A fitted model's guesses for materials that may not exist (not calculations).

PdVO2 (C2/m, #12) by ML-r2SCAN+U → estimated band-gap energy 0.00 eV
glassy B0.42N0.34H0.24 (2.405 g/cm3) by ML-r2SCAN+rVV10 (remark: a learned potential made the glass) → formation energy -0.60 eV/atom